Properties predicted by machine learning for possibly hypothetical materials (not calculations)

| crystal | symmetry | system | functional | remark | result |
|---|---|---|---|---|---|
| junction between Cd0.25Zn0.75Te and Ga0.25Al0.75As on a (110) InP substrate | - | - | ML-HSE06 + spin-orbit coupling | this method failed a lab check | ΔEv (first layer relative to the second layer) 0.44 eV |
| PtPd2ZnLa2 | Pm | - | ML-PBEsol + spin-orbit coupling | - | bulk resistivity at room temperature 42.4 μΩ-cm |
| fcc Cu | - | isolated Sn solute atom | ML-r²SCAN | - | solution energy relative to the elemental solute 0.53 eV |
| amorphous SiO2/HfO2 stack with an oxide layer whose cations are 50% boron and 50% strontium at a combined areal density of 10.9×10¹⁴ cm⁻² | - | - | ML-r²SCAN | a learned potential made the glass; this method failed a lab check; the HfO2 is largely crystalline | threshold voltage shift -0.783 V |
| a-Pr0.9Sm0.1O1.5/1L-MoS2 heterojunction | - | - | ML-r2SCAN with hybrid band edges | a learned potential made the glass; this method failed a lab check; 4f levels left out | ΔEc (insulator relative to the semiconductor) 3.49 eV |
| ZnGaOP | Pca21 | - | ML-r²SCAN | - | ε(0) 11.6 |
| N | R-3m | neutral N vacancy, N-rich | ML-r2SCAN+rVV10 | - | formation energy E_f 1.92 eV |
| Cr2GeB2 | Pnnm | - | ML-r²SCAN | - | estimated Eg 0.00 eV |
| 1L-SnSe on a Nb2CS2 electrode | - | - | ML-r2SCAN+rVV10 | - | unrelaxed work of separation W_sep 0.43 J/m2 |
| melt-quenched amorphous Ga28Sb33Te39 | - | - | ML-r2SCAN+rVV10 | a learned potential made the glass | mass density 5.68 g/cm^3 |
| junction between Hg0.375Mg0.625Se0.0625Te0.9375 and CdSe0.4375S0.5625 on a (001) CdTe substrate | - | - | ML-HSE06 + spin-orbit coupling | this method failed a lab check | ΔEv (first layer relative to the second layer) 0.40 eV |
| K2Mn(CrO4)2·4H2O | P2_1/c | - | ML-r2SCAN+U | - | estimated Eg 2.22 eV |
| cubic pyrochlore Os2Ca2O7 | - | Co-on-Os substitution | ML-r2SCAN with HSE06 band edges | further charges may be stable | (0/+) donor level above the valence band 0.58 eV |
| RaNiF4 | Cmc21 | neutral F vacancy, F-rich | ML-r²SCAN | - | formation energy E_f 5.42 eV |
| ZnPt5As | P4/mmm | - | ML-PBEsol + spin-orbit coupling | - | bulk resistivity at room temperature 27.3 μΩ-cm |
| monolayer PtSe2 on TiSe2 | - | - | ML-r2SCAN+rVV10 with HSE06 band edges | this method failed a lab check | n-type SBH 1.24 eV |